Machine-learning estimates for real and hypothetical materials.

[ML-r2SCAN+rVV10] Cmcm TaB(010) on Fm-3m PbSe(100) (remark: this method failed a lab check): work per unit area to separate the interface into two free surfaces = 2.75 J/m²
[ML-r2SCAN with HSE06 band edges] gallium arsenide (100) contacted by manganese monosilicide (remark: this method failed a lab check): electron Schottky barrier = 0.64 eV
[ML-DFT-HSE06] CoLiO2 (I4_1/amd): estimated band-gap energy = 3.81 eV
[ML-DFT-r2SCAN] O36ReSc17Ti3 (P1): formation energy per atom = -3.58 eV atom⁻¹
[ML-r2SCAN+rVV10 with HSE06 band edges] P4/mmm TaRu(101) on R3m InGaZnO4(11-20) (remark: this method failed a lab check): electron Schottky barrier = -0.16 eV
[ML-r2SCAN+rVV10] AgAlCd2Te4 (I-42m), neutral missing Ag atom, Ag-rich: formation energy E_f = 0.77 eV
[ML-r2SCAN+rVV10 with HSE06 band edges] ordered InAs0.25P0.75 (P-43m), Si at the P position, in the growth that favours it most (remark: further charges may be stable): formation energy with the Fermi level at midgap = 0.99 eV
[ML-DFT-r2SCAN] AlBiO6W (P-31c): hole mass = 0.53 m_e
[ML-r2SCAN+U and HSE06] GeN6O24Sn2Ti3 (P1): static k value = 15.4
[ML-DFT-HSE06] Cl9Fr3H2MgNa6 (P-1): estimated band-gap energy = 5.27 eV
[ML-DFT-r2SCAN] CaMn2P2 (I4/mmm), at 300 K: κ_L (isotopically pure) = 5.5 W m-1 K-1
[an ML model of a learned potential] a-As41Ga24Se3Si14Te18: density = 4.67 g/cm³
[ML-DFT-r2SCAN] AuAg3 (Pmmn), (001) surface: WF = 4.49 eV
[ML-DFT-r2SCAN] In2Se5 (I4/m), (121) slab: valence band maximum below the vacuum level = 5.95 eV
[ML-r2SCAN+rVV10] cobalt (0001) on lanthanum scandate (010) (remark: this method failed a lab check): reversible work per unit area to separate the interface into two free surfaces = 1.52 J/m²
[ML-r2SCAN+rVV10] Pmn21 WTe2(001) on Fm-3m ScSb(100) (remark: this method failed a lab check): work per unit area to separate the interface into two free surfaces = 0.38 J/m²
[ML-DFT-HSE06] melilite-type Ba2Ge2O7Zn, Au at the Ge position (remark: further charges may be stable): donor level (+1/0) above E_v = 1.31 eV
[ML-DFT-r2SCAN] Au4PdRb2S5Sr2 (C2/m): B_0 = 29.8 GPa
[ML-r2SCAN+rVV10] a-Si0.64Mg0.23Al0.13O1.705 (remark: a learned potential made the glass): density = 2.54 g/cm³
[ML-DFT-r2SCAN] a-Sr0.9Zr0.1O1.1 (remark: a learned potential made the glass): static dielectric constant = 14.4
[ML-r2SCAN with hybrid band edges] germanium/a-Ti0.8Sr0.2O1.1N0.47 interface (remark: a learned potential made the glass; this method failed a lab check): conduction-edge offset (Ti0.8Sr0.2O1.1N0.47 minus Ge) = 1.16 eV
[ML-r2SCAN+rVV10] BaO7Te2Ti (Ama2): estimated band-gap energy = 2.61 eV
[ML-DD-RSH-CAM] Bi2O7Si2 (C2/m), As at the Si position (remark: further charges may be stable): donor level (+1/0) above E_v = 2.95 eV
[ML-DFT-r2SCAN] AuC6Co2Ti6 (Cmme): estimated band-gap energy = 0.00 eV
[ML-DFT-HSE06] Nb3PbSe6 (P6_3/mcm): estimated band-gap energy = 0.00 eV
[ML-r2SCAN+rVV10] amorphous Si89B11 oxynitride with 72% N (remark: a learned potential made the glass): Young's modulus = 203 GPa
[ML-r2SCAN+rVV10 with HSE06 band edges] CdZrP2 (110) [I-42d] with a C15 ScNi2 (110) overlayer (remark: this method failed a lab check): electron Schottky barrier = 0.61 eV
[ML-DFT-PBEsol] C2NO2Y6 (C2/m): formation energy per atom = -1.66 eV atom⁻¹
[ML-DFT-r2SCAN] Li3O4P (P-42_1c): hole mass = 6.4 m_e
[ML-r2SCAN+rVV10] scandium trialuminide (111) on calcium zirconate (001) (remark: this method failed a lab check): reversible work per unit area to separate the interface into two free surfaces = 1.33 J/m²
[an ML model of a dielectric-dependent hybrid+SOC] LaScO3/PbTiO3 on BaTiO3(001) (remark: this method failed a lab check): valence band lineup (LaScO3 measured from PbTiO3) = -1.10 eV
[an ML model of a dielectric-dependent hybrid+SOC] PbZrO3/SrHf0.5Ti0.5O3 on SrTiO3(001) (remark: this method failed a lab check): valence band lineup (PbZrO3 measured from SrHf0.5Ti0.5O3) = 1.19 eV